Task: estimate the ML-r²SCAN result for Ba3In2Sn3 (Cmcm).
Answer: optical absorption per unit volume of a small spherical particle in water between 400 and 700 nm 13 μm²/μm³

Q: What does ML-r²SCAN give for Ca2RhSi2 (C2/m)?
A: The optical absorption per unit volume of a small spherical particle in water between 400 and 700 nm is 17 μm²/μm³.

Task: estimate the ML-r²SCAN result for PdAgZn2Si (I4mm).
Answer: optical absorption per unit volume of a small spherical particle in water between 400 and 700 nm 15 μm²/μm³

Q: What does ML-r²SCAN give for Hf2AlSi (Amm2)?
A: The optical absorption per unit volume of a small spherical particle in water between 400 and 700 nm is 14 μm²/μm³.

Task: estimate the ML-r²SCAN result for Ti8Mo4Cr (C2/m).
Answer: optical absorption per unit volume of a small spherical particle in water between 400 and 700 nm 12 μm²/μm³

Q: What does ML-r²SCAN give for Ca2Ir4NiPt3 (P-4m2)?
A: The optical absorption per unit volume of a small spherical particle in water between 400 and 700 nm is 14 μm²/μm³.

Q: What does ML-r²SCAN give for NbV6W (Amm2)?
A: The optical absorption per unit volume of a small spherical particle in water between 400 and 700 nm is 11 μm²/μm³.

Q: What does ML-r²SCAN give for SrScNi2Ba2 (P-3m1)?
A: The optical absorption per unit volume of a small spherical particle in water between 400 and 700 nm is 26 μm²/μm³.

Task: estimate the ML-r²SCAN result for CaRhPdP2 (I-4m2).
Answer: optical absorption per unit volume of a small spherical particle in water between 400 and 700 nm 20 μm²/μm³

Q: What does ML-r²SCAN give for Ti3Zn4 (I4/mmm)?
A: The optical absorption per unit volume of a small spherical particle in water between 400 and 700 nm is 14 μm²/μm³.

Q: What does ML-r²SCAN give for Tm10HfTh2ScCoRu13 (P2/m)?
A: The optical absorption per unit volume of a small spherical particle in water between 400 and 700 nm is 15 μm²/μm³.

Q: What does ML-r²SCAN give for Ag4NiH4 (I4/m)?
A: The optical absorption per unit volume of a small spherical particle in water between 400 and 700 nm is 26 μm²/μm³.